Predictions of a model fitted to DFT for known or invented materials

- amorphous SiO2/HfO2 stack with an oxide layer whose cations are 75% terbium and 25% zirconium: ML-DFT-r2SCAN (remark: a learned potential made the glass; this method failed a lab check; the HfO2 is largely crystalline) threshold voltage shift -0.332 V
- HfFePtO6 in Cm, #8: ML-DFT-r2SCAN shear elastic modulus 72 GPa
- glassy ZnSiInHfOx (Zn:Si:In:Hf = 54:26:12:8): ML-r²SCAN+rVV10 (remark: a learned potential made the glass) material density 5.23 g/cm3
- interface of Ga0.5625Al0.4375As with Ga0.1875In0.8125P, coherently strained to (110)-oriented InP: ML-HSE06+SOC (remark: this method failed a lab check) conduction-band offset (In0.8125Ga0.1875P minus Al0.4375Ga0.5625As) -0.19 eV
- BeCrO4 in I-4, #82, (101) slab: ML-r²SCAN+U+rVV10 E_vac − E_VBM 8.66 eV
- MgNiSnO4 in P4_122, #91: ML-DFT-HSE06 high-frequency dielectric constant ε_∞ 3.57
- CuAsTeSe in Pnma: ML-r²SCAN and r²SCAN+rVV10 static dielectric constant κ 27.0
- Ti9In2Ga2Ge in P6_3/mmc, #194, (20-23) slab: ML-DFT-r2SCAN surface energy γ 1.88 J m⁻²
- LaGe2 in P-3m1: ML-DFT-r2SCAN bulk resistivity at room temperature 43.7 μΩ-cm
- Cd2Ge2Sb3P in C2, #5: ML-r²SCAN+rVV10 bulk modulus 54 GPa
- Sr3AgAu3 in C2/m, #12: ML-DFT-r2SCAN ω_p 3.20 eV
- LaAsTe in Pnma, #62, (100) slab: ML-DFT-r2SCAN E_vac − E_VBM 3.33 eV